ML-r²SCAN predicts that V/Sc site exchange in tetragonal Ga<sub>4</sub>ScV<sub>2</sub> (I4/mmm) (charge: 0) has an antisite pair formation energy (nearby sites) of 1.66 eV. ML-r²SCAN+rVV10 gives Ni and As on each other's sites in Zr3Ni3As4 (I-43d) (charge: 0) an antisite pair formation energy (nearby sites) of 3.71 eV. ML-r²SCAN predicts that As/Na site exchange in trigonal AsMgNa<sub>3</sub> (P-3m1) (charge: 0) has an antisite pair formation energy (nearby sites) of 1.77 eV. ML-r²SCAN gives Al/Ti site exchange in cubic AlRh<sub>2</sub>Ti (Fm-3m) (charge: 0) an antisite pair formation energy (nearby sites) of 0.53 eV. ML-r²SCAN gives F/O site exchange in monoclinic F<sub>11</sub>La<sub>7</sub>O<sub>5</sub> (C2) (charge: 0) an antisite pair formation energy (nearby sites) of 0.10 eV. ML-r²SCAN predicts that Mg and Sr on each other's sites in SrMg2N2 (P-3m1) (charge: 0) has an antisite pair formation energy (nearby sites) of 2.77 eV. ML-r²SCAN gives Al and Ga on each other's sites in Ag3Ga2AlS6 (I-4) (charge: 0) an antisite pair formation energy (nearby sites) of 0.08 eV. ML-r²SCAN predicts that B/Co site exchange in trigonal B<sub>8</sub>Co<sub>3</sub>Cr<sub>3</sub> (P3) (charge: 0) has an antisite pair formation energy (nearby sites) of 3.45 eV. ML-r²SCAN predicts that Zr/Ti site exchange in orthorhombic ordered Zr<sub>0.5</sub>Ti<sub>0.5</sub>O<sub>2</sub> (Pca2<sub>1</sub>) (charge: 0) has an antisite pair formation energy (nearby sites) of 0.29 eV. ML-r²SCAN+U predicts that Ba/V site exchange in monoclinic BaO<sub>8</sub>P<sub>2</sub>V (C2/m) (charge: 0) has an antisite pair formation energy (nearby sites) of 5.66 eV. ML-r²SCAN+U predicts that Nb/Mo site exchange in tetragonal MoNb<sub>2</sub>O<sub>6</sub> (P4<sub>2</sub>/mnm) (charge: 0) has an antisite pair formation energy (nearby sites) of 0.50 eV. ML-r²SCAN gives the Sc–Dy antisite pair in DySc5N6 (C2/m, No. 12) (charge: 0) an antisite pair formation energy (nearby sites) of -0.08 eV. ML-r²SCAN+rVV10 gives Lu/Ag site exchange in trigonal AgLuTe<sub>2</sub> (P-3m1) (charge: 0) an antisite pair formation energy (nearby sites) of 1.40 eV. ML-r²SCAN+rVV10 predicts that Pb/Sr site exchange in rhombohedral PbS<sub>2</sub>Sr (R-3m) (charge: 0) has an antisite pair formation energy (nearby sites) of 0.10 eV. ML-r²SCAN+rVV10 gives Y/Te site exchange in orthorhombic TeY<sub>4</sub>Zn (Pnma) (charge: 0) an antisite pair formation energy (nearby sites) of 2.38 eV. ML-r²SCAN gives In and Au on each other's sites in MgRhAuIn (P4mm) (charge: 0) an antisite pair formation energy (nearby sites) of 0.54 eV. ML-r²SCAN+rVV10 predicts that Ga/S site exchange in tetragonal Ga<sub>2</sub>S<sub>2</sub>Sc<sub>3</sub>Te (P-42m) (charge: 0) has an antisite pair formation energy (nearby sites) of 1.60 eV. ML-r²SCAN predicts that Ba and Ho on each other's sites in Ba2Ho2O5 (Ima2) (charge: 0) has an antisite pair formation energy (nearby sites) of 1.72 eV. ML-r²SCAN gives Cu/In site exchange in orthorhombic CuIn<sub>2</sub> (Cmmm) (charge: 0) an antisite pair formation energy (nearby sites) of 0.99 eV. ML-r²SCAN gives Y/Mo site exchange in monoclinic B<sub>3</sub>MoY (P2<sub>1</sub>/m) (charge: 0) an antisite pair formation energy (nearby sites) of 3.29 eV. ML-r²SCAN predicts that Ag/Rh site exchange in orthorhombic AgCa<sub>6</sub>Rh<sub>2</sub> (Immm) (charge: 0) has an antisite pair formation energy (nearby sites) of 0.22 eV. ML-r²SCAN predicts that Nb/Si site exchange in monoclinic Ge<sub>2</sub>Nb<sub>5</sub>Ni<sub>9</sub>Si<sub>4</sub> (P2<sub>1</sub>/c) (charge: 0) has an antisite pair formation energy (nearby sites) of 2.39 eV. ML-r²SCAN gives Lu and Sb on each other's sites in LuSbO4 (P2/c) (charge: 0) an antisite pair formation energy (nearby sites) of 2.54 eV. ML-r²SCAN predicts that Ru/Sn site exchange in tetragonal Ru<sub>4</sub>Sn<sub>6</sub>Sr (I-42m) (charge: 0) has an antisite pair formation energy (nearby sites) of 2.40 eV.